| compound | symmetry | case | functional | result |
|---|---|---|---|---|
| TiGa3 on CdZnTe2(110) | - | - | ML-DFT (r2SCAN) | interface energy per unit area 1.05 J/m2 |
| cubic Ga<sub>6</sub>Ir<sub>7</sub>Y<sub>4</sub> | Im-3m | - | ML-DFT (r2SCAN) | estimated bandgap energy 0.00 eV |
| KCs3Se2 | C2/m | (201) surface | ML-DFT (r2SCAN) | surface energy 0.17 J/m2 |
| rhombohedral MoLi<sub>4</sub>O<sub>5</sub> | R-3 | - | ML-r2SCAN+U and HSE06 | electronic contribution to the dielectric constant 3.90 |
| tetragonal BeHgSiO<sub>4</sub> (110) | I-4 | - | ML-r2SCAN+U+rVV10 | E<sub>vac</sub> − E<sub>VBM</sub> 7.41 eV |
| tetragonal AlFe<sub>4</sub>ScY<sub>2</sub> (100) | I4/mmm | - | ML-RPBE | ΔE_O (RPBE) -2.62 eV |
| hexagonal Ti<sub>18</sub>Ta<sub>23</sub>N<sub>23</sub> | P-6m2 | - | ML-DFT (r2SCAN) | formation energy -1.33 eV/atom |
| Ba1 F4 Sn1 | Cmcm | - | ML-DFT (r2SCAN) | hole effective mass 2.20 m_e |